Values estimated by a neural network for materials that may not exist (not first-principles results).

[ML-DFT (r2SCAN)] Zn (P63/mmc, #194), isolated Ni solute atom: heat of solution from its element = -0.16 eV
[ML-DFT (r2SCAN)] Mo (Im-3m), dilute Ta solute: heat of solution from its element = -0.67 eV
[ML-DFT (r2SCAN)] Sn (I41/amd, #141), isolated Zr solute atom: heat of solution from its element = 0.24 eV
[ML-r2SCAN+rVV10] Bi-II, isolated Sb solute atom: heat of solution from its element = 0.09 eV